## monoclinic Cl4PbTl2 (P21, No. 4)
ML-r²SCAN+rVV10 shifted to the HSE06 gap results
birefringence Δn at 589 nm: 0.050

## Tl3ZnCl5 (I4/mcm)
ML-r²SCAN+rVV10 shifted to the HSE06 gap results
birefringence Δn at 589 nm: 0.031

## tetragonal BaSe4SnTl2 (I-42m, No. 121)
ML-r²SCAN+rVV10 shifted to the HSE06 gap results
birefringence Δn at 589 nm: 0.30

## orthorhombic Ga2H3Mn5O12 (Pmmm, No. 47)
ML-r²SCAN+U shifted to the HSE06 gap results
birefringence Δn at 589 nm: 0.124